# Machine-learning estimates for real and hypothetical materials

Q: What does ML-r2SCAN meta-GGA give for ordered Hf0.5Zr0.5Cr2 (space group F222, orthorhombic)?
A: The E_f is 0.1 eV/atom.

Q: What does ML-r2SCAN meta-GGA give for the (010) surface plane of chromium scandium nitride CrScN3 (space group Pna21, orthorhombic)?
A: The ionisation energy is 5.5 eV.